Learned estimates of DFT results for possibly hypothetical materials

Task: estimate the ML-r2SCAN meta-GGA result for LaBe13 (Fm-3c).
Answer: volume 10.04 Å³/atom

Q: What does ML-r²SCAN+rVV10 give for Ca₂AuAs (Amm2, No. 38)?
A: The wavelength (dip in reflectance) is 542 nm.

Task: estimate the ML-r2SCAN meta-GGA result for InP₃O₉ (Cc, No. 9).
Answer: widest phonon gap 147 cm-1

Task: estimate the ML-r2SCAN meta-GGA result for La₃Lu₁₆Cu₃Sn (C2, No. 5).
Answer: resistivity times mean free path 43.4 ×10⁻¹⁶ Ω m²

Q: What does ML-r2SCAN meta-GGA give for Sb4Te6Pd5S20 (P21)?
A: The hole mass (along c) is 1.93 m_e.

Q: What does ML-r2SCAN meta-GGA give for MgAuF₅ (P1̄, No. 2)?
A: The refractive index is 1.569.

Q: What does ML-r2SCAN meta-GGA give for Y₃NiRu₂ (P4/mmm, No. 123)?
A: The wavelength (dip in reflectance) is 434 nm.

Q: What does ML-HSE06 + spin-orbit coupling give for the Al₀.₈₁₂₅Ga₀.₁₈₇₅As/Si₀.₅Ge₀.₅ heterojunction, (001) orientation, at the in-plane lattice constant of Si₀.₉₀₆₂₅Ge₀.₀₉₃₇₅?
A: The estimated second layer's gap is 0.87 eV.

Q: What does ML-r2SCAN meta-GGA give for CrCRuZn (Imm2, No. 44)?
A: The lowest plasma frequency is 1.33 eV.

Q: What does ML-r2SCAN meta-GGA give for Ca3Rh4Ga4 (I-43m)?
A: The interband ε2 (3 eV) is 8.4.

Task: estimate the ML-r²SCAN+rVV10 result for La₆Ga₂Te₃S (C2/m, No. 12).
Answer: lowest plasmon 11.9 eV

Q: What does ML-r²SCAN + spin-orbit coupling give for C₁₄H₁₂F₁₂Ag₂N₂ (P1̄, No. 2)?
A: The conduction spin splitting is 0.0 meV.